Properties predicted by machine learning for possibly hypothetical materials

Within ML-r²SCAN+rVV10, Rh1 S3 Sb1 (Pnma) is found to have a hole mass of 0.82 m₀.

Within an ML model of a dielectric-dependent hybrid + SOC, the junction between β-Al0.25In0.25Ga1.5O3 and β-Ga1.5Al0.5O3, (−201) orientation, at the in-plane lattice constant of β-Al0.5In0.25Ga1.25O3 (remark: this method failed a lab check) is found to have a valence band offset of β-Al0.25In0.25Ga1.5O3 with respect to β-Al0.5Ga1.5O3 of 0.11 eV.

a Ni(111) contact to MoSi2N4 monolayer was studied in ML-r²SCAN+rVV10, where its work of adhesion W_adh for rigid separation equals 0.52 J/m².

Within ML-r²SCAN+rVV10, H12 O7 Se12 (P-1) is found to have an estimated E_gap of 1.50 eV.

amorphous Ga41Ta36Al23 oxide was studied in ML-r²SCAN+rVV10 (remark: a learned potential made the glass), where its Young's modulus equals 102 GPa.

Within ML-r²SCAN+rVV10, Bi3 K1 Nd5 Sb3 Zr2 (Pm) is found to have a shear modulus of elasticity of 30.4 GPa.

Within ML-r2SCAN, CdInPS (P3m1) (temperature: 300) is found to have a direction-averaged phonon thermal conductivity of the isotopically pure crystal at room temperature from the Boltzmann transport equation with r2SCAN of 21.5 W/(m·K).

amorphous Nb oxynitride with 48% N was studied in ML-r²SCAN+rVV10 (remark: a learned potential made the glass), where its per-atom formation energy equals -2.00 eV atom⁻¹.

amorphous gallium-antimony-tellurium-selenium (35 at.% Ga, 25 at.% Sb, 34 at.% Te and 6 at.% Se) was studied in ML-r²SCAN+D3 (remark: a learned potential made the glass), where its ΔE_form equals -0.22 eV atom⁻¹.

An Al dopant on a Sn site in Ag2 O1 Se2 Sn1 (Cmc2_1) was studied in ML-r²SCAN+rVV10 with HSE06 band edges (remark: further charges may be stable), where its charge-state transition level (0/-) referenced to the VBM equals 0.15 eV.

Ca1 Cd2 Mg1 Se4 (I-42m) was studied in ML-r²SCAN and r²SCAN+rVV10, where its low-frequency dielectric constant equals 8.0.

Within ML-r²SCAN+rVV10, fluorite-type CdF2(110) with a Pb(111) overlayer (remark: this method failed a lab check) is found to have a work of separation of 0.71 J/m².

Al1 Au1 Cd2 S2 Se2 (Pc) was studied in ML-r²SCAN+rVV10, where its bulk modulus K equals 55 GPa.

Ni(001) on YTaO4(−111) (M′-fergusonite structure) was studied in ML-r²SCAN+rVV10 with HSE06 band edges, where its Schottky barrier Φn equals 1.86 eV.

Within ML-r2SCAN, amorphous Te16.3Si9Zr8O66.7 (remark: a learned potential made the glass) is found to have a static dielectric constant of 13.6.

Within ML-r²SCAN+rVV10, a Ga(010) contact to InSe monolayer is found to have a work of adhesion W_adh for rigid separation of 0.41 J/m².

CsAsTa2O8 (P-1) was studied in ML-HSE06, where its estimated E_gap equals 5.00 eV.

Within ML-r²SCAN+rVV10 with HSE06 band edges, the Li interstitial in Na2 Se1 (Fm-3m) (remark: further charges may be stable) is found to have a charge-state transition level (+/0) referenced to the VBM of 2.97 eV.

TaCr2 on In2AsP(001) was studied in ML-r2SCAN, where its interface energy equals 0.62 J/m².

ZnSi8O4F4·4H2O (P-1) was studied in ML-r²SCAN+rVV10, where its conduction-band effective mass equals 1.96 m₀.

Within ML-r²SCAN+rVV10 with HSE06 band edges, a Zr dopant on an Er site in Cd1 Cs1 Er1 Te3 (Cmcm) (remark: further charges may be stable; 4f levels left out) is found to have a charge-state transition level (+/0) referenced to the VBM of 1.12 eV.

Within ML-HSE06 + SOC, InAs0.375P0.625/In0.75Al0.25P on InP(110) (remark: this method failed a lab check) is found to have a conduction band offset of In0.75Al0.25P with respect to InAs0.375P0.625 of 0.36 eV.

Within ML-r²SCAN+rVV10, Cl8 Li2 Pb1 Sn1 (P-1) is found to have a formation enthalpy of -1.54 eV atom⁻¹.

Within ML-r²SCAN+rVV10, In2O3(110) (bixbyite type) with a Ce(001) overlayer (remark: this method failed a lab check) is found to have a work of separation of 3.13 J/m².

Within ML-r²SCAN on a learned potential's paths, O vacancy migration in Nb1 O1 (P-62m) (path: the easiest) is found to have an Em of 2.35 eV.

amorphous Si30Sc8.9O36.7N24.4 was studied in ML-r2SCAN (remark: a learned potential made the glass), where its ΔE_form equals -2.26 eV atom⁻¹.

the junction between La0.5Bi0.5Al0.75Sc0.25O3 and LaSc0.25Al0.75O3, (001) orientation, at the in-plane lattice constant of KSbO3 was studied in an ML model of a dielectric-dependent hybrid + SOC (remark: this method failed a lab check), where its valence band offset of La0.5Bi0.5Al0.75Sc0.25O3 with respect to LaAl0.75Sc0.25O3 equals 0.37 eV.

Within ML-r2SCAN, an orthorhombic CaRbF3(100) slab (from the bulk band edges) is found to have an ionisation energy of 8.41 eV.

Within ML-r²SCAN+rVV10, amorphous Ge24B6.4Ta3.4O66.2 (remark: a learned potential made the glass) is found to have a volumetric mass density of 3.83 g cm⁻³.

Interstitial Se in GdSeAt (Pmmn) was studied in an ML model of the study of a defect (r²SCAN, against HSE06's band edges) (remark: further charges may be stable), where its mid-gap defect formation energy in the most favourable chemical-potential limit equals 1.30 eV.

Within ML-r2SCAN, Cl in Ag at 600 K is found to have a grain boundary segregation free energy of -0.49 eV.

Within ML-HSE06 + SOC, the junction between In0.6875Al0.3125As0.5625P0.4375 and AlP, (001) orientation, at the in-plane lattice constant of GaAs (remark: this method failed a lab check) is found to have a conduction band offset of AlP with respect to In0.6875Al0.3125As0.5625P0.4375 of -0.33 eV.